SrZr₅GePRu₃ (I4mm) by ML-DFT-HSE06 -> predicted band gap 0.0 eV
Ca2PuF8 (C2) by ML-DFT-HSE06 -> predicted band gap 3.9 eV
Y₈Co₃Cu₂Ir₃ intermetallic (P4/mmm) by ML-DFT-r2SCAN -> ρ(300 K) 19 μΩ cm
YSr₂SbO₆ (R-3) by ML-DFT-HSE06 -> electronic dielectric constant 3.5
Ba₂NF (R3m) by ML-DFT-HSE06 -> predicted band gap 2.1 eV
cesium silver mercury phosphide Cs₂Ag₂HgP₂ (C2/m) by ML-DFT-HSE06 -> predicted band gap 2.1 eV
potassium nickel rhodium fluoride K₂NiRhF₆ (I4/mmm) by ML-r2SCAN+U -> conduction-band effective mass 4 m0
Ge₉TiO₁₁ (P4) by ML-DFT-r2SCAN -> electronic contribution to the dielectric constant from r2SCAN 5.8